Estimates for ideal, clean interfaces

At the surrogate r²SCAN+rVV10 level, P2<sub>1</sub>/m Pt<sub>6</sub>Si<sub>5</sub> (001) on C2/m MgV<sub>2</sub>O<sub>6</sub> (001) (remark: this method failed a lab check: work of separation) shows a work of interfacial separation of 0.8 J/m².

At the surrogate r²SCAN+rVV10 level, F-43m BeSe (100) on P2<sub>1</sub> HfZrO<sub>4</sub> (001) [ferroelectric hafnia (100)] shows a work of interfacial separation of 2.2 J/m².

At the surrogate r²SCAN+rVV10 level, I4/mmm Y2BiO2(103) on P4/mmm CuAu(101) shows a work of interfacial separation of 1.5 J/m².

According to surrogate r²SCAN+rVV10, C2/m TiO (20-1) on Pm-3m MgAg (100) has a work of interfacial separation of 1.6 J/m².